Machine-learning estimates, not calculations

When the Ni_i-O_i complex in silicon is calculated with surrogate HSE06, the energy released by the reaction Ni_i(0) + O_i(0) → Ni_i–O_i(0) is 0.36 eV.
When substitutional Li on the Al sublattice paired with an extra, interstitial Li atom in wurtzite AlN (P63mc) is calculated with ML-estimated HSE06, the neutral complex dissociation energy is 5.87 eV.
We ran estimated HSE06 on an I atom occupying an O site paired with a N_i interstitial in HfO2 (Pca21) and found that its equilibrium binding energy at the host's own trapped hole's level is -2.55 eV.
We ran ML-estimated HSE06 on Si in place of one Be atom next to interstitial Li in wurtzite BeO and found that its binding energy for Si_Be(0) + Li_i(+1) → Si_Be–Li_i(+1) is 0.62 eV.
When the H_i-Ni_i complex in zinc-blende GaAs (F-43m) is calculated with ML-HSE06, the binding energy (positive if they attract) (H_i(+1) + Ni_i(0) → H_i–Ni_i(+1)) is 0.39 eV.
We ran surrogate HSE06 on sodium on the gallium site paired with tantalum substituting for gallium in wurtzite GaN and found that its binding energy (positive if they attract) (Fermi level at the conduction band's bottom) is 1.2 eV.
When the vanadium interstitial neighboring zinc on the gallium site in β-gallium oxide (No. 12) is calculated with ML-estimated hybrid DFT (HSE06), the Eb for Zn_Ga[-1] + vanadium_i[+1] ⇌ (Zn_Ga–vanadium_i)[0] (positive if bound) is 0.73 eV.
When the first-neighbour pair formed by an extra C atom between lattice sites and a single O interstitial in diamond is calculated with ML-HSE06, the neutral-state association energy is 3.45 eV.